Rough figures, taken from calculations and perturbed at random

approximate r2SCAN run on WS2 (space group P63/mmc), B(i), q = -1, bulk 2H finished: migration barrier (within the (0 0 1) plane) = 1.73 eV
approximate HSE06 run on sapphire (Al2O3), nearest-neighbour pair of an empty O lattice site and Ca at a site normally held by Al finished: binding energy (positive if they attract) (Ca_Al(-1) + v_O(0) → Ca_Al–v_O(-1)) = 1.04 eV
approximate HSE06 run on quartz (SiO2) (space group P3221), phosphorus substituting for silicon next to phosphorus replacing a silicon atom (remark: the host may rearrange around P_Si–P_Si(-2)) finished: binding energy (positive if they attract) (P_Si(-1) + P_Si(-1) → P_Si–P_Si(-2)) = 0.36 eV
approximate HSE06 run on β-Ga2O3, Fe_Ga substitution finished: transition level above valence band (+1/0) = 0.7 eV
approximate r2SCAN run on HfSiO4 (space group I41/amd), migration of interstitial boron, zircon-type, charge +3 finished: migration barrier (along [0 0 1]) = 0.44 eV
approximate HSE06 run on zinc-blende AlAs, O_As-H_i complex (remark: the host may rearrange around O_As–H_i(-2); at or just beyond a band edge in HSE06) finished: transition level above valence band (0/-2) = 2.17 eV
approximate HSE06 run on HfO2 (space group Pca21), Zr-on-Hf substitution next to one Si atom in place of a host Hf atom finished: binding energy for all-neutral constituents = -0.26 eV
approximate HSE run on 4H-silicon carbide, substitutional vanadium on the Si site adjacent to substitutional As on the Si site finished: trap level E_t − E_v (+2/+1) = 1.27 eV
approximate HSE06 run on α-GaN, Fe on the Ga sublattice with Si substituting for Ga as its nearest neighbour finished: binding energy (positive if they attract) (between neutral defects) = 1.24 eV
approximate HSE06 run on C (space group Fd-3m), complex of a single O atom replacing C and substitutional Al on the C site at nearest-neighbour separation finished: binding energy (positive if they attract) (between neutral defects) = 5.88 eV
approximate HSE06 run on bulk hexagonal BN, first-neighbour pair formed by N substituting for B and C on the B sublattice finished: transition level above valence band (+2/+1) = 0.56 eV
approximate HSE06 run on InGaZnO4 (space group P2/m), empty O lattice site paired with Ga on the Zn sublattice at nearest-neighbour distance, an ordered alloy finished: complex binding energy for total charge +3 = -0.99 eV